According to ML-r2SCAN+U, C6 Ca3 Mo1 O18 Pd2 (P-1, No. 2) (calculated at 300 K) has a median lifetime of the phonons responsible for heat conduction of 5.4 ps.

At the ML-r2SCAN level, Sc3In5Co3Sn5Pd2 (F-43m) shows a volume-normalised absorption cross-section of a small spherical particle in water over 400–700 nm of 11.4 μm²/μm³.

At the ML-r2SCAN level, Dy3Pd3Ga8 (Immm) shows a minimum unscreened plasma frequency of 2.58 eV.

At the ML-r2SCAN level, Ag2 Cr2 Pd1 S6 (P-31m, No. 162) shows a hole density-of-states effective mass of 2.09 m0.

At the ML-r2SCAN+rVV10 level, the Ni (001)/Ta-terminated Ta2N (0001) (ε-Fe2N type) interface (remark: this method failed a lab check) shows a metal–substrate work of adhesion Wa (not exceeding 2σ_metal) of 5.8 J m-2.

According to ML-r2SCAN, HfNi5B2 (Immm) has an energy change from FM to the most stable non-FM ordering of 1 meV per magnetic atom.

According to ML-r2SCAN, Ba1 Ga1 Rh2 Si1 (P4/nmm, No. 129) has a ρλ figure of merit along the worst transport axis of 26.2 ×10⁻¹⁶ Ω m².

At the ML-r2SCAN shifted to the HSE06 gap level, Ba4 Ir2 O10 Os1 (Cmc2_1, No. 36) shows an optical absorption coefficient for vertical transitions at a wavelength of 589 nm of 18.2 per μm.

At the ML-r2SCAN level, MoLaRu2C (P4/mmm) shows a maximum plasma frequency of 4.98 eV.

According to ML-r2SCAN shifted to the HSE06 gap, F8 Li2 Rb1 Si1 (P2/m, No. 10) has an estimated onset energy in excess of the band gap Eg of 0.074 eV.

According to ML-r2SCAN + spin-orbit coupling, C16H16ClBrO2S (P-1, No. 2) has a CB spin splitting of 0.0 meV.

At the ML-r2SCAN+rVV10 level, Ag8 Ca9 Cl4 O16 Y1 (P-6m2, No. 187) shows a Young modulus of 80 GPa.

At the ML-r2SCAN shifted to the HSE06 gap level, As1 Cd1 La1 O1 (P4/nmm, No. 129) shows a long-wavelength limit of the optical refractive index n∞ of 3.05.

According to ML-r2SCAN+rVV10, Pb1 S3 Se1 Zr1 (Pmn2_1, No. 31) has an estimated smallest direct band-gap energy Eg,dir of 0.88 eV.

According to ML-r2SCAN, Cd2 Ge2 Li2 Sr1 (R-3m, No. 166) has a light transmittance τv of a 10 nm layer of 22.1 %.

At the ML-r2SCAN+rVV10 level, LiBa2CuSe2 (P-6m2) shows a conduction-band effective mass along c of 0.97 m0.